Within ML-r2SCAN, a HLiZr(103) slab (P4/nmm) is found to have a work function of 3.4 eV.
Within ML-r2SCAN+rVV10, Cu3Au(111)/WSe2 monolayer is found to have a Wad (unrelaxed) of 0.7 J m-2.
Within ML-r2SCAN with HSE06 band edges, antisite Sc on the Ga sublattice (ScGa) in Ga3O6Sc (P-1) (Δμ at the growth limit of lowest defect ΔHf) (remark: further charges may be stable) is found to have an E_form (EF at midgap) of 0.3 eV.
The (201) surface of BaPd2Sb (Pnma) was studied in ML-r2SCAN, where its work function equals 3.3 eV.